Estimates, from a fitted model

For each compound: ML-estimated phonon thermal conductivity [W/(m K)]; ML-estimated formation enthalpy per atom [eV/atom]; ML-estimated Debye temperature [kelvin]
Mg3Sb1.455P0.045Bi0.49Te0.01: 0.77, -0.46, 209
Dy2Ho2In: 3.05, -0.35, 183
NaPAg2: 0.75, -0.22, 202
TaNiSn: 4.68, -0.22, 299
LuRh0.47Co0.53Sb: 2.54, -0.86, 246
Cd2O2Yb (space group P-3m1): 3.54, -1.91, 270
YbZn2Bi2: 2.15, -0.41, 164
ErZrCu: 3.86, -0.19, 207
MgCuTl: 1.58, -0.04, 208
EuAg0.62Cu1.13P2: 1.70, -0.72, 263
HoAgAs2: 2.63, -0.80, 255
CaBe2CrSb4: 3.57, -0.29, 263
LaCd2P2 (space group P-3m1, trigonal): 3.74, -0.80, 280
NbAs2Os4 (space group P42/mnm, tetragonal): 4.29, -0.09, 298